Surrogate-model predictions for known or invented materials.

Within ML-DFT-r2SCAN, a-Si$_{0.65}$Ba$_{0.2}$Al$_{0.15}$O$_{0.936}$N$_{0.526}$ (remark: a learned potential made the glass) is found to have a static relative permittivity of 8.8.

Within ML-r2SCANh, C$_{13}$H$_9$ClOS (space group P2$_1$, #4) is found to have a static dielectric constant ε$_0$ of 3.84.

Within ML-DFT-r2SCAN, LaZnSi$_3$ (space group I4mm, #107) is found to have a bulk modulus B of 87 GPa.

Within ML-r2SCAN+rVV10 with HSE06 band edges, the GeF$_2$(100)/GaSb(110) interface is found to have a valence band discontinuity ΔE$_v$ (positive if higher in the film) of -2.82 eV.

Within an ML model of a dielectric-dependent hybrid with spin–orbit coupling, a PbSn$_{0.5}$Hf$_{0.5}$O$_3$/KTaO$_3$ heterostructure, strained to BaSnO$_3$ (001) (remark: this method failed a lab check) is found to have a conduction band discontinuity ΔE$_c$ (positive if higher in the second layer) of -0.53 eV.

Within ML-r2SCAN+rVV10, amorphous Ga67Hf16W17 oxide (remark: a learned potential made the glass) is found to have an E$_{form}$ of -2.33 eV/atom.

Within ML-r2SCAN+rVV10 on a learned potential's paths, vacancy-mediated Te self-diffusion in GeAl$_2$Te$_4$ (space group R$\bar{3}$m, #166) (ion charge: -2, path: the easiest) is found to have a barrier height for migration of 1.04 eV.

Within ML-DFT-r2SCAN, CuIn$_5$S$_8$(100) (space group P$\bar{4}$2m, #111) is found to have an E$_{vac}$ − E$_{VBM}$ of 5.73 eV.

Within ML-r2SCAN with hybrid band edges, a Si$_{0.2}$Ti$_{0.8}$O$_2$ gate dielectric on single-layer MoTe$_2$ (remark: a learned potential made the glass; this method failed a lab check) is found to have a conduction band offset (insulator relative to the semiconductor) of 0.08 eV.

Within ML-DFT-HSE06, europium(II) bromide(10$\bar{1}$) (space group C2/c, #15) (from the bulk band edges) is found to have an E$_{vac}$ − E$_{VBM}$ of 5.21 eV.

N in Pt at 900 K was studied in ML-DFT-r2SCAN, where its grain-boundary segregation free energy ΔG$_{seg}$ equals -0.31 eV.

Within ML-r2SCAN+rVV10, InGaBr$_3$ (space group P2$_1$/c, #14) is found to have a formation energy of -0.81 eV/atom.

a-Si20.3Y15.6Al6.3O26N31.7 was studied in ML-r2SCAN with HSE06's shift (remark: a learned potential made the glass; this method failed a lab check), where its predicted Tauc band gap equals 4.27 eV.

Within ML-HSE06 with spin–orbit coupling, a ZnTe$_{0.625}$Se$_{0.375}$/MgS$_{0.8125}$Se$_{0.125}$Te$_{0.0625}$ heterostructure, strained to InP (001) (remark: this method failed a lab check) is found to have a valence band discontinuity ΔE$_v$ (positive if higher in the first layer) of 1.42 eV.

Within ML-DFT-HSE06, C7H5CaNO5 (space group P21/c, No. 14) is found to have a predicted VBM–CBM gap of 4.44 eV.

Within ML-DFT-r2SCAN, ScTi$_2$N$_3$(0001) (space group P6$_3$/mmc, #194) is found to have a surface energy γ of 2.97 J/m².

Within ML-r2SCAN and r2SCAN+rVV10, RuS$_3$ (space group I$\bar{4}$, #82) is found to have a high-frequency relative permittivity of 14.0.

Within ML-r2SCAN with HSE06 band edges, a Cr-for-Zn substitution in YZnPO (space group R$\bar{3}$m, #166) (Δμ at the growth limit of lowest defect ΔH$_f$) (remark: further charges may be stable) is found to have a ΔH$_f$ (E$_F$ = E$_{VBM}$ + E$_g$/2) of 0.49 eV.

A neutral O vacancy in YCO3 (space group Pnma) (O-rich) was studied in ML-DFT-HSE06, where its ΔE$_f$ equals 4.83 eV.

Within ML-HSE06 with spin–orbit coupling, a GaAs$_{0.0625}$P$_{0.3125}$Sb$_{0.625}$/Ga$_{0.375}$Al$_{0.625}$As heterostructure, strained to In$_{0.019}$Ga$_{0.981}$As (110) (remark: this method failed a lab check) is found to have a valence band discontinuity ΔE$_v$ (positive if higher in the first layer) of 1.06 eV.

Within ML-r2SCAN, quasi-harmonic to first order, Sr$_3$Ni$_4$Ga$_4$ (space group Immm, #71) is found to have a direction-averaged linear expansion coefficient α$_L$(300 K) computed with the r2SCAN functional of 15.6 ×10⁻⁶ K⁻¹.

Within ML-r2SCAN with HSE06 band edges, a Rh$_3$Se$_8$ contact to 6H-SiC(000$\bar{1}$) (remark: this method failed a lab check) is found to have an n-type Schottky barrier height of 1.54 eV.

C and Ti on each other's sites in TiTaC (space group R3m) (charge: 0) was studied in ML-DFT-r2SCAN, where its energy cost of swapping two nearby atoms equals 10.37 eV.

Within ML-DFT-r2SCAN, MoMnRh6 (space group P-6m2) is found to have a bulk modulus B of 255 GPa.